Estimated by a model fitted to DFT

ML-predicted r2SCAN+rVV10 gives hexagonal Pt2Si3(10-10)/monoclinic Ba2Bi2O5(100) (remark: this method failed a lab check: work of separation) an interfacial work of separation of 1.31 J/m2.
ML-predicted r2SCAN+rVV10 predicts that cubic LaPd3(111)/cubic LaPb3(111) has an interfacial work of separation of 1.82 J/m2.
ML-predicted r2SCAN+rVV10 gives tetragonal NbP(001)/MgCu2-type YNi2(111) an interfacial work of separation of 3.26 J/m2.
ML-predicted r2SCAN+rVV10 predicts that the interface between Ti(0001) and Ti5Si3(10−10) (remark: this method has passed no lab check, and failed one on pairs that react) has an interfacial work of separation of 4.32 J/m2.
ML-predicted r2SCAN+rVV10 gives hexagonal CaIn2P2(0001)/orthorhombic Rh2O3(001) an interfacial work of separation of 2.44 J/m2.
ML-predicted r2SCAN+rVV10 gives R-3m Ti5Al2C3(0001) on P63/mmc Ti2GaN(10-11) an interfacial work of separation of 4 J/m2.
ML-predicted r2SCAN+rVV10 gives the interface between La(111) and Ta2O5(100) (remark: this method failed a lab check: a work of adhesion's change between two substrates) an interfacial work of separation of 1.7 J/m2.
ML-predicted r2SCAN+rVV10 predicts that trigonal Ti2O(10-10)/TiO2(100) (P4_2/mnm) (remark: this method failed a lab check: work of separation) has an interfacial work of separation of 4.51 J/m2.
ML-predicted r2SCAN+rVV10 predicts that Pbcn W2C(101) on P63/mmc NbSe2(0001) has an interfacial work of separation of 2.49 J/m2.
ML-predicted r2SCAN+rVV10 predicts that L12 TmIn3(110)/3C-Ag(100) has an interfacial work of separation of 1.79 J/m2.
ML-predicted r2SCAN+rVV10 gives B2 TbZn(110)/hexagonal Nb3Te4(10-10) an interfacial work of separation of 1.73 J/m2.
ML-predicted r2SCAN+rVV10 gives Cmc21 Gd3GaO6(110) on C2/c SrSiO3(100) an interfacial work of separation of 1.43 J/m2.
ML-predicted r2SCAN+rVV10 gives P42/mnm IrO2(110) on P6/mmm TaB2(0001) an interfacial work of separation of 4.64 J/m2.
ML-predicted r2SCAN+rVV10 predicts that cubic SrHg(100)/hexagonal Pt2Si3(10-10) has an interfacial work of separation of 2.19 J/m2.
ML-predicted r2SCAN+rVV10 predicts that hexagonal Ti(10-11)/hexagonal K3Sb(0001) (remark: this method failed a lab check: work of separation) has an interfacial work of separation of 0.9 J/m2.
ML-predicted r2SCAN+rVV10 gives rock-salt NiO(100)/tetragonal Ba2ZnN2(001) an interfacial work of separation of 1 J/m2.